Estimates for ideal, clean interfaces

PdGa(100)/Sr3SiO(010) stack | ML-predicted r2SCAN+rVV10 (remark: this method failed a lab check: work of separation) | work of separation W_sep: 1.58 J/m²
PbBr2(001)/MgB9N(0001) stack | ML-predicted r2SCAN+rVV10 | work of separation W_sep: 0.63 J/m²
GaSb(100)/NaTmS2(10-14) stack | ML-predicted r2SCAN+rVV10 | work of separation W_sep: 0.55 J/m²
NdRhO3(100)/Sc2Se3(001) stack | ML-predicted r2SCAN+rVV10 | work of separation W_sep: 1.74 J/m²
F-43m ZnTe(110) on P63mc InN(11-20) | ML-predicted r2SCAN+rVV10 | work of separation W_sep: 0.95 J/m²
Nb2GaC(0001)/Nb5B6(010) stack | ML-predicted r2SCAN+rVV10 | work of separation W_sep: 4.55 J/m²
Sr(001)/MgF2(101) (rutile type) | ML-predicted r2SCAN+rVV10 (remark: this method failed a lab check: a work of adhesion's change between two substrates) | work of separation W_sep: 0.54 J/m²
WB(001)/PbS(100) stack | ML-predicted r2SCAN+rVV10 (remark: this method failed a lab check: work of separation) | work of separation W_sep: 1.18 J/m²
Ca(001)/Ta2Si(101) (CuAl2 type) | ML-predicted r2SCAN+rVV10 (remark: this method has passed no lab check, and failed one on pairs that react) | work of separation W_sep: 2 J/m²
PtSb(10-10)/YGe(001) stack | ML-predicted r2SCAN+rVV10 | work of separation W_sep: 1.79 J/m²
F-43m GaSb(100) on Pm-3m CsPbBr3(100) | ML-predicted r2SCAN+rVV10 | work of separation W_sep: 0.58 J/m²
P42/mnm Ti2N(111) on P-6m2 MoC(10-10) | ML-predicted r2SCAN+rVV10 | work of separation W_sep: 5.25 J/m²
P6/mmm MgB2(10-10) on Pm-3m NdB6(111) | ML-predicted r2SCAN+rVV10 | work of separation W_sep: 2.62 J/m²
CrB(010)/Ga2Te5(121) stack | ML-predicted r2SCAN+rVV10 (remark: this method failed a lab check: work of separation) | work of separation W_sep: 2.76 J/m²
MoB2(10-11)/Nb3Se4(11-20) stack | ML-predicted r2SCAN+rVV10 | work of separation W_sep: 1.92 J/m²
I4/mmm In(101) on Fm-3m Ni(100) | ML-predicted r2SCAN+rVV10 | work of separation W_sep: 3.08 J/m²